{"compound": "MgIn2Cr4TiO12", "space_group": "Ibca, #73", "method": "ML-r2SCAN meta-GGA", "remark": "without LO-TO splitting", "highest optical phonon frequency at Γ [cm⁻¹]": 722}
{"compound": "K2CoP4O12", "space_group": "Cc", "method": "ML-r2SCAN+U", "remark": "without LO-TO splitting", "highest optical phonon frequency at Γ [cm⁻¹]": 1305}
{"compound": "YGe2Si6O", "space_group": "R-3m", "method": "ML-r2SCAN meta-GGA", "remark": "without LO-TO splitting", "highest optical phonon frequency at Γ [cm⁻¹]": 584}
{"compound": "CsBH4", "space_group": "P42/nmc", "method": "ML-r2SCAN meta-GGA", "remark": "without LO-TO splitting", "highest optical phonon frequency at Γ [cm⁻¹]": 2464}
{"compound": "MgGa2GeN4", "space_group": "P-42m, #111", "method": "ML-r2SCAN meta-GGA", "remark": "without LO-TO splitting", "highest optical phonon frequency at Γ [cm⁻¹]": 724}
{"compound": "La8MgN5", "space_group": "C2/m, #12", "method": "ML-r2SCAN meta-GGA", "remark": "without LO-TO splitting", "highest optical phonon frequency at Γ [cm⁻¹]": 407}
{"compound": "Tl2MnH2F8", "space_group": "P2_1/c, #14", "method": "ML-r2SCAN+U", "remark": "without LO-TO splitting", "highest optical phonon frequency at Γ [cm⁻¹]": 3073}
{"compound": "Rb2BaTi2O6", "space_group": "C2, #5", "method": "ML-r2SCAN meta-GGA", "remark": "without LO-TO splitting", "highest optical phonon frequency at Γ [cm⁻¹]": 816}
{"compound": "Al2SiSe", "space_group": "I-42d, #122", "method": "ML-r2SCAN meta-GGA", "remark": "without LO-TO splitting", "highest optical phonon frequency at Γ [cm⁻¹]": 465}
{"compound": "SnRu3(PO4)6", "space_group": "R3, #146", "method": "ML-PBEsol+U", "remark": "without LO-TO splitting", "highest optical phonon frequency at Γ [cm⁻¹]": 1180}
{"compound": "Mn2SnO6", "space_group": "P4_2/mnm, #136", "method": "ML-r2SCAN+U", "remark": "without LO-TO splitting", "highest optical phonon frequency at Γ [cm⁻¹]": 787}
{"compound": "Pb4Mn3O10", "space_group": "Cmce, #64", "method": "ML-r2SCAN+U", "remark": "without LO-TO splitting", "highest optical phonon frequency at Γ [cm⁻¹]": 682}
{"compound": "C12H24INaO6", "space_group": "R-3, #148", "method": "ML-r2SCAN+rVV10", "remark": "without LO-TO splitting", "highest optical phonon frequency at Γ [cm⁻¹]": 3176}
{"compound": "Te4S3", "space_group": "R-3m, #166", "method": "ML-r2SCAN+rVV10", "remark": "without LO-TO splitting", "highest optical phonon frequency at Γ [cm⁻¹]": 284}
{"compound": "BaCaAsF", "space_group": "P4/nmm, #129", "method": "ML-r2SCAN meta-GGA", "remark": "without LO-TO splitting", "highest optical phonon frequency at Γ [cm⁻¹]": 292}
{"compound": "CdCa5Se6", "space_group": "C2/m, #12", "method": "ML-r2SCAN+rVV10", "remark": "without LO-TO splitting", "highest optical phonon frequency at Γ [cm⁻¹]": 237}
{"compound": "Cs2K3Sc4Nb5B6O30", "space_group": "P-1, #2", "method": "ML-r2SCAN meta-GGA", "remark": "without LO-TO splitting", "highest optical phonon frequency at Γ [cm⁻¹]": 1357}
{"compound": "AgGe2Br5", "space_group": "C2/c", "method": "ML-r2SCAN+rVV10", "remark": "without LO-TO splitting", "highest optical phonon frequency at Γ [cm⁻¹]": 206}
{"compound": "ZnCo2GeO6", "space_group": "R3", "method": "ML-r2SCAN+U", "remark": "without LO-TO splitting", "highest optical phonon frequency at Γ [cm⁻¹]": 717}
{"compound": "NiNb2O6", "space_group": "P42/mnm", "method": "ML-r2SCAN+U", "remark": "without LO-TO splitting", "highest optical phonon frequency at Γ [cm⁻¹]": 858}
{"compound": "HfZr2Si3PtO14", "space_group": "I-42m, #121", "method": "ML-r2SCANh", "remark": "without LO-TO splitting", "highest optical phonon frequency at Γ [cm⁻¹]": 1009}
{"compound": "SiP", "space_group": "Cmc21", "method": "ML-r2SCAN+rVV10", "remark": "without LO-TO splitting", "highest optical phonon frequency at Γ [cm⁻¹]": 554}
{"compound": "CsRb3CuAgAs2", "space_group": "C2/m, #12", "method": "ML-r2SCAN+rVV10", "remark": "without LO-TO splitting", "highest optical phonon frequency at Γ [cm⁻¹]": 276}
{"compound": "AgGa(SeO3)2", "space_group": "Pnma, #62", "method": "ML-r2SCAN meta-GGA", "remark": "without LO-TO splitting", "highest optical phonon frequency at Γ [cm⁻¹]": 862}